Surrogate-model predictions for real and hypothetical materials (not first-principles results):

1. Bi(0001) on CaO(001) (rock salt structure): ML-r2SCAN+rVV10 with HSE06 band edges electron Schottky barrier 3.65 eV